Machine-learning estimates, not calculations

{"compound": "Fd-3m LuRh2(100) on Pm-3m TiRu(111)", "method": "surrogate r²SCAN+rVV10", "ideal work of separation [J m⁻²]": 4.3}
{"compound": "Nb₂AlC(0001) with a zirconium trialuminide (101) overlayer", "method": "surrogate r²SCAN+rVV10", "ideal work of separation [J m⁻²]": 3.9}
{"compound": "KYS₂(0001) with a gold(110) overlayer", "method": "surrogate r²SCAN+rVV10", "remark": "this method failed a lab check: work of separation", "ideal work of separation [J m⁻²]": 0.4}
{"compound": "Fm-3m Ni(110) on Pbca ZnAs(100)", "method": "surrogate r²SCAN+rVV10", "remark": "this method failed a lab check: work of separation", "ideal work of separation [J m⁻²]": 2.9}
{"compound": "magnesium(10-11) with a titanium aluminide (101) overlayer", "method": "surrogate r²SCAN+rVV10", "ideal work of separation [J m⁻²]": 2.1}
{"compound": "LaCuO₂(01-12) with a cadmium oxide (100) overlayer", "method": "surrogate r²SCAN+rVV10", "ideal work of separation [J m⁻²]": 1}
{"compound": "P63mc AlN(0001)B on P63/mmc MoTe2(0001)", "method": "surrogate r²SCAN+rVV10", "ideal work of separation [J m⁻²]": 0.6}
{"compound": "zirconium(10-10) with a TaRu(101) overlayer", "method": "surrogate r²SCAN+rVV10", "ideal work of separation [J m⁻²]": 4.1}
{"compound": "barium fluoride (110) with a xenon(110) overlayer", "method": "surrogate r²SCAN+rVV10", "ideal work of separation [J m⁻²]": 0.2}
{"compound": "beryllium oxide (0001)B with a PtCoO₂(0001) overlayer", "method": "surrogate r²SCAN+rVV10", "remark": "this method failed a lab check: work of separation", "ideal work of separation [J m⁻²]": 3.1}
{"compound": "gold(111) with a praseodymium hexaboride (111) overlayer", "method": "surrogate r²SCAN+rVV10", "ideal work of separation [J m⁻²]": 1.9}
{"compound": "trinickel silicide (100) with a Nb₃Se₄(10-10) overlayer", "method": "surrogate r²SCAN+rVV10", "ideal work of separation [J m⁻²]": 2.2}
{"compound": "I4/mcm Mo2B(001) on C2/m Sr2Ru3O10(10-1)", "method": "surrogate r²SCAN+rVV10", "ideal work of separation [J m⁻²]": 5.4}
{"compound": "P63/mmc Hf3Al3C5(0001) on P6/mmm AlB2(10-12)", "method": "surrogate r²SCAN+rVV10", "ideal work of separation [J m⁻²]": 2.3}
{"compound": "ruthenium ditelluride (111) with a Ta₃B₂(110) overlayer", "method": "surrogate r²SCAN+rVV10", "remark": "this method failed a lab check: work of separation", "ideal work of separation [J m⁻²]": 3.1}
{"compound": "lead(110) with a triiron silicide (110) overlayer", "method": "surrogate r²SCAN+rVV10", "ideal work of separation [J m⁻²]": 1.9}
{"compound": "I-42d CuGaS2(101) on I-42d ZnGeP2(101)", "method": "surrogate r²SCAN+rVV10", "ideal work of separation [J m⁻²]": 1}
{"compound": "titanium diantimonide (110) with a CuAu₃(100) overlayer", "method": "surrogate r²SCAN+rVV10", "ideal work of separation [J m⁻²]": 2.5}
{"compound": "LuRh₂(100) with a dihafnium silicide (101) overlayer", "method": "surrogate r²SCAN+rVV10", "ideal work of separation [J m⁻²]": 4.3}
{"compound": "potassium chloride (100) with a Ti₆O(0001) overlayer", "method": "surrogate r²SCAN+rVV10", "remark": "this method failed a lab check: work of separation", "ideal work of separation [J m⁻²]": 0.5}
{"compound": "Ge₂As₂Te₅(0001) with a ruthenium diboride (100) overlayer", "method": "surrogate r²SCAN+rVV10", "remark": "this method failed a lab check: work of separation", "ideal work of separation [J m⁻²]": 1.1}
{"compound": "niobium tetratelluride (111) with an YIr₂(111) overlayer", "method": "surrogate r²SCAN+rVV10", "ideal work of separation [J m⁻²]": 2.7}
{"compound": "scandium dodecaboride (100) with a ruthenium aluminide (100) overlayer", "method": "surrogate r²SCAN+rVV10", "ideal work of separation [J m⁻²]": 5.8}
{"compound": "KTbS₂(10-11) with a copper(111) overlayer", "method": "surrogate r²SCAN+rVV10", "remark": "this method failed a lab check: work of separation", "ideal work of separation [J m⁻²]": 0.9}
{"compound": "Ir(111) on MoSi2(101) (molybdenum disilicide structure)", "method": "surrogate r²SCAN+rVV10", "remark": "this method has passed no lab check, and failed one on pairs that react", "ideal work of separation [J m⁻²]": 4.5}
{"compound": "scandium(III) sulfide (001) with a SnF₃(100) overlayer", "method": "surrogate r²SCAN+rVV10", "ideal work of separation [J m⁻²]": 0.7}
{"compound": "ZrNi₃(10-10) with a tantalum diarsenide (20-1) overlayer", "method": "surrogate r²SCAN+rVV10", "ideal work of separation [J m⁻²]": 3.5}
{"compound": "Ti₉Se₂(100) with a nickel germanide (001) overlayer", "method": "surrogate r²SCAN+rVV10", "ideal work of separation [J m⁻²]": 4.1}
{"compound": "N-terminated tungsten carbide-type tantalum nitride (10−12) covered by AgMg(110)", "method": "surrogate r²SCAN+rVV10", "remark": "this method has passed no lab check, and failed one on pairs that react", "ideal work of separation [J m⁻²]": 2.1}
{"compound": "cesium hexachlorostannate (111) with a dicobalt boride (110) overlayer", "method": "surrogate r²SCAN+rVV10", "remark": "this method failed a lab check: work of separation", "ideal work of separation [J m⁻²]": 1.5}
{"compound": "Ti₃AlN(110) with a potassium(100) overlayer", "method": "surrogate r²SCAN+rVV10", "ideal work of separation [J m⁻²]": 0.8}
{"compound": "dimolybdenum nitride (001) with a Ti₃AlN(110) overlayer", "method": "surrogate r²SCAN+rVV10", "ideal work of separation [J m⁻²]": 4.7}